Q: What does ML-r2SCAN+rVV10 give for triclinic GeTaS3 (#2)?
A: The modulus of rigidity (G) is 20.8 GPa.

Q: What does ML-r²SCAN give for Rb3NpO4(OH)2·H2O (P21/c)?
A: The modulus of rigidity (G) is 11.6 GPa.

Task: estimate the ML-r²SCAN result for tetragonal LaScSr (#129).
Answer: modulus of rigidity (G) 13.4 GPa

Task: estimate the ML-r²SCAN result for monoclinic ZnFe2Sn12AsC3 (#8).
Answer: modulus of rigidity (G) 30.7 GPa

Q: What does ML-r²SCAN give for Li3DyPd8Sn4 (P4/mmm)?
A: The modulus of rigidity (G) is 31.8 GPa.

Task: estimate the ML-r²SCAN result for orthorhombic TlCo3O6 (#63).
Answer: modulus of rigidity (G) 45.5 GPa

Task: estimate the ML-r²SCAN result for orthorhombic CsRbS (#62).
Answer: modulus of rigidity (G) 7.5 GPa

Task: estimate the ML-r²SCAN result for tetragonal MnZn16Sn7Ge8As32 (#81).
Answer: modulus of rigidity (G) 36.6 GPa

Task: estimate the ML-r²SCAN result for AgSr6B17S32 (P-4m2).
Answer: modulus of rigidity (G) 37.7 GPa

Q: What does ML-r²SCAN give for trigonal InRhVO6 (#164)?
A: The modulus of rigidity (G) is 71 GPa.

Q: What does ML-r²SCAN give for tetragonal LiLa2Ir4Ge3 (#115)?
A: The modulus of rigidity (G) is 50 GPa.

Task: estimate the ML-r²SCAN result for tetragonal CuCdZnTe3 (#81).
Answer: modulus of rigidity (G) 12.8 GPa

Task: estimate the ML-r2SCAN+rVV10 result for Si5O4N4 (Pca21).
Answer: modulus of rigidity (G) 87 GPa

Task: estimate the ML-r²SCAN result for orthorhombic PdAu8Sn2 (#71).
Answer: modulus of rigidity (G) 19.2 GPa

Q: What does ML-r²SCAN give for trigonal Ti3CoCN (#164)?
A: The modulus of rigidity (G) is 118 GPa.

Task: estimate the ML-r²SCAN result for tetragonal BaMgTiGa2 (#123).
Answer: modulus of rigidity (G) 34.5 GPa

Q: What does ML-r²SCAN give for monoclinic Y3CH (#12)?
A: The modulus of rigidity (G) is 35.9 GPa.

Q: What does ML-r²SCAN give for monoclinic SrPu2Cd3Ag3Se (#5)?
A: The modulus of rigidity (G) is 20.8 GPa.

Q: What does ML-r²SCAN give for rhombohedral Ti3B4C2 (#166)?
A: The modulus of rigidity (G) is 230 GPa.

Q: What does ML-r2SCAN+U give for monoclinic CsCuMg3V3O12 (#15)?
A: The modulus of rigidity (G) is 43.2 GPa.

Q: What does ML-r²SCAN give for monoclinic YHf6TaO16 (#15)?
A: The modulus of rigidity (G) is 87 GPa.

Q: What does ML-r²SCAN give for rhombohedral AlTi2TaC4 (#166)?
A: The modulus of rigidity (G) is 182 GPa.

Q: What does ML-r2SCAN+D4 give for orthorhombic Al4Ag4GeAs2S12 (#44)?
A: The modulus of rigidity (G) is 17.2 GPa.

Q: What does ML-r2SCAN+U give for trigonal Cu2Fe2(IrO4)3F2 (#143)?
A: The modulus of rigidity (G) is 75 GPa.

Q: What does ML-r²SCAN give for orthorhombic CrPd4Pt (#47)?
A: The modulus of rigidity (G) is 64 GPa.

Q: What does ML-r2SCAN+rVV10 give for orthorhombic Sr2AlSbSe5 (#36)?
A: The modulus of rigidity (G) is 22.0 GPa.

Q: What does ML-r²SCAN give for tetragonal Si2Au (#140)?
A: The modulus of rigidity (G) is 23.9 GPa.

Q: What does ML-r²SCAN give for Ba2DyUO6 (Fm-3m)?
A: The modulus of rigidity (G) is 66 GPa.

Task: estimate the ML-r2SCAN+U+rVV10 result for cubic Zr5Fe2Sn5O17 (#225).
Answer: modulus of rigidity (G) 54 GPa

Q: What does ML-r²SCAN give for monoclinic GaFe7SiSnRh2 (#8)?
A: The modulus of rigidity (G) is 59 GPa.

Q: What does ML-r²SCAN give for hexagonal ZrCoIn (#189)?
A: The modulus of rigidity (G) is 58 GPa.

Task: estimate the ML-r²SCAN result for orthorhombic Co5CuGa6 (#65).
Answer: modulus of rigidity (G) 77 GPa